All values below are estimates from a machine-learned model of what the named method would give, not calculations or measurements. Some random noise has been added.

Surrogate HSE06 hybrid DFT predicts the binding energy (positive if they attract) (between neutral defects) for a vacancy of Si next to Sn on Si's site in zinc-blende SiGe (F-43m, an ordered alloy) to be 0.6 eV.
When a monovacancy with three B and one N substituted in its first shell in diamond-cubic Ge (Fd-3m) is treated with surrogate HSE06 hybrid DFT, the total complex binding energy (summed formation energies of the neutral constituents minus that of the neutral cluster) is 2.22 eV.
The entry for the Ru_i defect trapped by the dopant-decorated vacancy Mg4V in diamond-cubic Ge (Fd-3m) records the surrogate HSE06 hybrid DFT sequential binding energy (energy with which the preformed neutral cluster holds one further neutral interstitial) as 2.5 eV.
If surrogate HSE06 hybrid DFT is used for a nearest-neighbor Br_Si–Pt_Ge pair in zinc-blende SiGe (F4̄3m, ordered alloy structure), the resulting binding energy Eb for neutral pair from neutral constituents (positive if bound) is 1.7 eV.
Surrogate HSE06 hybrid DFT puts the binding energy (positive if they attract) (between neutral defects) for a nearest-neighbor Y$_{\mathrm{Si}}$–W$_{\mathrm{i}}$ pair in Si at about 2.2 eV.
In the case of a Sc–Al defect pair (Sc$_\text{i}$–Al$_\text{Ge}$) in zinc-blende Si$_{0.5}$Ge$_{0.5}$ (F$\bar{4}$3m, long-range-ordered alloy), the association energy (neutral pair from neutral constituents, positive means attraction) from surrogate HSE06 hybrid DFT is about 1.8 eV.
According to surrogate HSE06 hybrid DFT, the capture energy (drop in energy on adding one neutral interstitial to the neutral cluster) for the defect in diamond cubic Si (Fd-3m) made by adding chlorine at an interstitial site to the vacancy-dopant cluster SbV equals 3.6 eV.
